ML-r2SCAN+rVV10 gives K3NiN3 [P4/mbm] a shear modulus G of 14.8 GPa. ML-DFT-r2SCAN gives ZrAgTeO6 [C2/c] a shear modulus G of 36.0 GPa. ML-DFT-PBEsol predicts that Ga6Zn5Ba5Si6 [P6/mmm] has a shear modulus G of 36.9 GPa. ML-DFT-r2SCAN predicts that Y6Al2BC [Fm-3m] has a shear modulus G of 56 GPa. ML-DFT-r2SCAN gives Cu3GeSe2S2 [C2/c] a shear modulus G of 28.2 GPa. ML-DFT-r2SCAN predicts that La2AuAs [Cmcm] has a shear modulus G of 25.6 GPa. ML-r2SCAN+U gives Mn3Lu2Ge3O12 [Ia-3d] a shear modulus G of 57 GPa. ML-DFT-r2SCAN gives GaPbTi4O2 [Pm] a shear modulus G of 54 GPa. ML-DFT-r2SCAN predicts that Fe2Al3Mn2Sc [Immm] has a shear modulus G of 69 GPa. ML-DFT-r2SCAN gives BiV3Al2MnO13 [R-3] a shear modulus G of 59 GPa. ML-r2SCAN+rVV10 predicts that CoZn4LiO6 [C2/m] has a shear modulus G of 77 GPa. ML-r2SCAN+rVV10 predicts that GaLa2LiO [P4/mmm] has a shear modulus G of 44.2 GPa.